{"formula": "AgZn3RaKF14", "sg": "Cm", "xc": "ML-HSE06", "estimated E_gap [eV]": 1.56}
{"formula": "Bi11In3Sc12Sb6O48", "sg": "Pca2_1", "xc": "ML-DD-r2SCANH with spin-orbit coupling", "estimated E_gap [eV]": 2.84}